ML-r2SCAN predicts that tetragonal Pd₂CrB₂ in No. 127 has a largest site-resolved magnetic moment of 2.55 μB. ML-r²SCAN+U predicts that MnGe2Ga2O8 in Pnma has a largest site-resolved magnetic moment of 4.2 μB. ML-HSE06 predicts that tetragonal Np₂Fe₂Ni₃Mo₃O₂₀ in No. 123 has a largest site-resolved magnetic moment of 3.87 μB. ML-r2SCAN predicts that tetragonal Mn₄Co₈Si₂AsAu in No. 123 has a largest site-resolved magnetic moment of 3.31 μB. ML-r2SCAN gives YbMn3GaN4 in P4/mmm a largest site-resolved magnetic moment of 3.47 μB. ML-HSE06 gives cubic Sr₂VIrB₆ in No. 225 a largest site-resolved magnetic moment of 1.46 μB. ML-r2SCAN predicts that tetragonal Zr₂Co₇Si₂ in No. 139 has a largest site-resolved magnetic moment of 1.56 μB. ML-r²SCAN+U predicts that tetragonal Mg₁₄TiVO₁₆ in No. 123 has a largest site-resolved magnetic moment of 2.18 μB. ML-r2SCAN gives trigonal NiGeIrAs₆ in No. 149 a largest site-resolved magnetic moment of 0.312 μB. ML-r²SCAN+U predicts that monoclinic Fe₅Rh₃O₁₂ in No. 11 has a largest site-resolved magnetic moment of 3.84 μB. ML-r2SCAN gives orthorhombic KBaCuRu₃As₄ in No. 25 a largest site-resolved magnetic moment of 0.168 μB. ML-r²SCAN+U gives tetragonal MnTiS₄ in No. 109 a largest site-resolved magnetic moment of 3.01 μB.